Please note that all values here are machine-learned estimates of the indicated method's results, not actual calculations or measurements. Some random noise has been added.

For the work of separation after relaxation of an overlayer of Ag(111) on HfO2(101) (tetragonal zirconia structure) with Zr at a dose of 8.9e14 cm^-2 at the buried interface (remark: this method failed a lab check: a work of adhesion's change between two substrates), ML-predicted r2SCAN+rVV10 yields 2.85 J/m².
With ML-predicted HSE06, the pair binding strength (energy by which the neutral pair lies below its separate neutral constituents) for a defect pair in SiGe (F-43m) with Hf on the Si sublattice next to the F-on-Ge substitution is 2.78 eV.
Based on ML-predicted r2SCAN+rVV10, the work of separation (relaxed, with the impurity staying on whichever surface gives the lower energy) for Pt(001) on InTaO4(010) (wolframite structure) with N at 2.0 atoms per nm² trapped beneath the film (remark: this method failed a lab check: a work of adhesion's change between two substrates) is estimated at 0.9 J/m2.
Applied to interstitial Na at the interface of Er3Si5 (AlB2 type with ordered vacancies) on Ge(001) (remark: an idealized interface), ML-predicted r2SCAN gives the segregation energy per atom (most stable interface position minus a position inside the semiconductor) as about -1.1 eV.
ML-predicted r2SCAN+rVV10 | a film of Al3Sc(111) on rock salt-type HfC(001) with O at a dose of 1.0e15 cm^-2 at the interface (remark: this method has passed no lab check, and failed one on pairs that react) | relaxed separation energy per unit area | about 0.8 J/m²
For a cluster of one S and three Be substituted next to a vacancy in germanium (remark: all defects neutral), the total cluster binding energy at the ML-predicted HSE06 level of theory is 4.0 eV.
System: an extra S atom between lattice sites trapped at the V_N defect in β-Si3N4; functional: ML-predicted HSE06; neutral-pair binding energy (positive when the pair is more stable than its separate neutral parts): 7.3 eV.
For a single Fe interstitial immediately neighbouring Cl at an interstitial site in BeO (P63mc), the ML-predicted HSE06 pair binding energy (energy of the isolated neutral defects minus that of the neutral pair) is about 3.99 eV.
